Estimated by a model fitted to DFT

With ML-HSE06, we obtain for a single Be interstitial with Te substituting for N as its nearest neighbour in wurtzite GaN (remark: shallow levels aren't counted) a +3/+1 level relative to the VBM of 2.82 eV.

With ML-predicted HSE06, we obtain for the nearest-neighbour pair of the Ga-on-In substitution and C substituting for P in zinc-blende InP a binding energy (positive if they attract) (C_P(-1) + Ga_In(0) → C_P–Ga_In(-1)) of -0.07 eV.